orthorhombic HgCaZnSb₂ in Pba2, orthorhombic by ML-r²SCAN+rVV10 (remark: without LO-TO splitting) -> highest phonon wavenumber at q = 0 (without LO–TO splitting) 211 cm^-1
rhombohedral Ba₂NdWO₆ in R3̄m, rhombohedral by ML-r²SCAN+U and HSE06 -> ε_∞ 4.74
amorphous Si₀.₄₃Se₀.₃₅S₀.₂₂ by ML-HSE06 (remark: a learned potential made the glass) -> estimated E_g (without band tails) 2.82 eV
Au, single yttrium impurity atom by ML-r2SCAN -> solution enthalpy referenced to the pure solute element -2.72 eV
tetragonal Ti₇AlN₈F₄ in P4/mmm, tetragonal, (1 1 0) surface plane by ML-r²SCAN+rVV10 -> WF 3.86 eV
hexagonal LiAl₃B in P6̄2m, hexagonal by ML-r2SCAN -> Drude plasma energy ħΩ_p 5.81 eV
amorphous Ti73Ta20Ba7 oxide by ML-r²SCAN+rVV10 (remark: a learned potential made the glass) -> Young's modulus E 106 GPa
monoclinic K₂MgSiO₄ in Pc, monoclinic by ML-r2SCAN -> valence-band hole effective mass 8.0 m_0
monoclinic Zn₂MnPd₂O₈ in C2/m, monoclinic by ML-HSE06 -> estimated electronic band gap 2.58 eV
tetragonal CaAl₂Te₄ in P4/nbm, tetragonal, substitutional Mg impurity at the Al site (MgAl) by ML-HSE06 (remark: further charges may be stable) -> acceptor ionization energy (0/1−) 0.09 eV
amorphous W43As5In52 by ML-r2SCAN (remark: a learned potential made the glass) -> static dielectric constant ε_0 21.0
rhombohedral La₈Si₁₅TeRh₁₀ in R3̄m, rhombohedral by ML-r²SCAN+rVV10 -> shear modulus 53 GPa
NiSb2 on Cd2SeTe(001) by ML-r2SCAN -> interfacial energy σ 0.76 J/m2
tetragonal Ti₃CrMg₂ in P4/mmm, tetragonal, (1 0 2) surface plane by an ML model of the study of adsorption in HSE06 (starting from r²SCAN's structures) -> HSE06 ΔE_ads(Cl) -2.74 eV
crystalline Ta₃WN₄ on a-Al₂O₃ by ML-r2SCAN (remark: a learned potential made the glass) -> unrelaxed W_sep 1.09 J/m2
cubic ordered Mg₀.₇₅Cd₀.₂₅Te in P4̄3m, cubic, substitutional Sb impurity at the Te site (SbTe), optimal growth conditions for forming the defect by ML-r²SCAN+rVV10 with HSE06 band edges (remark: further charges may be stable) -> formation energy with the Fermi level at midgap 1.16 eV
VPd₃/Ga₂AsSb(001) by ML-r2SCAN -> interfacial energy σ 0.00 J/m2
tetragonal Lu₂Cu₂Ag in P4/mbm, tetragonal by ML-r2SCAN -> estimated electronic band gap 0.00 eV
P3̄m1 HfSe₂(0001)/Fm3̄m SrO(100) interface by ML-r²SCAN+rVV10 with HSE06 band edges -> valence band lineup (HfSe₂ measured from SrO) 0.01 eV
LiB3H8 in Pmn21 by ML-r²SCAN and r²SCAN+rVV10 -> ε_∞ 2.70
Sn in Ag at 700 K by ML-r2SCAN -> free energy of grain boundary segregation -0.14 eV
monoclinic Tl₃MnCr₂S₆ in C2/m, monoclinic by ML-r2SCAN -> formation energy from the elements -0.79 eV/atom
Sr7Ag4Sn6Pd5 in I-4m2 by ML-r²SCAN+rVV10, from the Fermi surface -> average unscreened plasma frequency 2.95 eV
monoclinic Ni₂RhIr₂ in C2/m, monoclinic, (0 1 0) surface plane by ML-r²SCAN+rVV10 -> surface energy per unit area 2.94 J/m2